All values below are estimates from a machine-learned model of what the named method would give, not calculations or measurements. Some random noise has been added.

Property: pairing energy (isolated neutral defects minus neutral pair, positive if bound); system: an interstitial Ru atom with Na on the Ge sublattice as its nearest neighbour in Ge; ML-predicted HSE06 value: 2.6 eV.
We consider a defect pair in SiGe, ordered as zinc blende (the real alloy is random) with a single Na atom replacing Si next to substitutional Zn on the Ge site, for which the ML-predicted HSE06 neutral-pair binding energy (positive when the pair is more stable than its separate neutral parts) is 1.72 eV.
[ML-predicted HSE06] The attachment energy (one extra neutral interstitial joining a neutral cluster, positive if bound) for silicon containing B at an interstitial site attached to a single NV defect is 5.7 eV.
For a system consisting of an extra Zn atom between lattice sites added to a monovacancy with one Bi substituted in its first shell in silicon, the ML-predicted HSE06 interstitial detachment energy (cost of moving the added interstitial far from the cluster, all species neutral) is about 4.45 eV.
Note on a defect pair in Ge (Fd-3m) with interstitial S next to the Al interstitial: binding energy (cost of moving the two defects far apart, all species neutral) with ML-predicted HSE06 is about 1.31 eV.
The ML-predicted HSE06 data give the defect-defect binding energy for an extra F atom between lattice sites paired with a single Cu interstitial at nearest-neighbour distance in Ge (Fd-3m) (remark: all defects neutral) as 0.77 eV.
If you need the attachment energy (one extra neutral interstitial joining a neutral cluster, positive if bound) for an extra Pt atom between lattice sites held at the SnV complex in silicon, ML-predicted HSE06 gives about 4.2 eV.
Modelling the first-neighbour pair formed by an interstitial Sc atom and one Ca atom in place of a host Ge atom in SiGe, ordered as zinc blende (the real alloy is random) with ML-predicted HSE06, one finds that the binding energy (energy released when two neutral defects form a neutral pair) is 2.74 eV.
With ML-predicted HSE06, the pair stabilization energy (energy saved by combining two neutral defects into a neutral complex) for one As atom in place of a host Si atom and a single Nb atom replacing Ge on neighbouring sites in SiGe (F-43m) is 1.1 eV.
